# Learned estimates of DFT results for possibly hypothetical materials

We ran ML-DD-r2SCANH with spin-orbit coupling on Br₅Ca₂Fr₃I₂ [I4/mmm, No. 139] and found that its estimated E_gap is 6.4 eV.

When Cd₂O₄Zr [Pbam, No. 55] is calculated with ML-HSE06, the estimated E_gap is 3.2 eV.

When C₈H₄N₈Tl₂ [C2/c, No. 15] is calculated with ML-HSE06, the estimated E_gap is 4.0 eV.

We ran ML-HSE06 on Ca4P2Se [Fd-3m] and found that its estimated E_gap is 2.3 eV.

We ran ML-HSE06 on O₈Po₃S [Ia-3, No. 206] and found that its estimated E_gap is 3.5 eV.

When Be₂Cu₂GeO₅ [P-1, No. 2] is calculated with ML-HSE06, the estimated E_gap is 2.5 eV.

When Ag₂AlF₅ [Cmcm, No. 63] is calculated with ML-HSE06, the estimated E_gap is 3.6 eV.

We ran ML-HSEsol on Ga₈Na₈S₈SeTe₇ [P1, No. 1] and found that its estimated E_gap is 2.9 eV.

We ran ML-DD-r2SCANH with spin-orbit coupling on Cd₅Ge₂Se₁₃Zn₄ [P1, No. 1] and found that its estimated E_gap is 2.1 eV.

When Fr₃MoO₆Sn [P-1, No. 2] is calculated with ML-DD-RSH-CAM with spin-orbit coupling, the estimated E_gap is 3.2 eV.

We ran ML-HSE06 on O₁₂SrW₆ [I4/m, No. 87] and found that its estimated E_gap is 2.1 eV.

We ran ML-HSE06 on BaLiScSe₃ [Cmcm, No. 63] and found that its estimated E_gap is 2.0 eV.